Compound, Space group, Method, Estimated E_gap [eV]
Si18BC16N, Pm, ML-GGA-PBEsol, 0.59
Ca3AlN, Cmcm, ML-r²SCAN, 0.00
KIn₃O₅, "P-4m2, No. 115", ML-r²SCAN, 1.70
Li2Se2, P63/mmc, ML-r2SCAN+rVV10, 0.44
Cs2BeSiS4, Fddd, ML-r2SCAN+rVV10, 3.75
Na2RbAsO4, Imm2, ML-r²SCAN, 4.18
Na₂HfWO₆, "R3, No. 146", ML-GGA-PBEsol, 2.94
KGaPo₂, "C2/c, No. 15", ML-r2SCAN+rVV10, 0.99
Ni₃AgBi₃, "P3m1, No. 156", ML-r2SCAN+rVV10, 0.00
TiNb₂GaAu₂, "C2/m, No. 12", ML-r²SCAN, 0.00
Li₂Cr₂O₇, "P-3, No. 147", ML-r2SCAN+rVV10, 2.63
BaSr4Pd2, Ima2, ML-r²SCAN, 0.00
SrGaIrO6, R-3m, ML-r²SCAN, 0.00
ordered In₀.₇₅Ga₀.₂₅Sn, "C2/m, No. 12", ML-r²SCAN, 0.00
YGa₈Sb₂Pt₄Au₅, "P3m1, No. 156", ML-r²SCAN, 0.00
SrZrAl6V2Rh6, P4/mmm, ML-r²SCAN, 0.00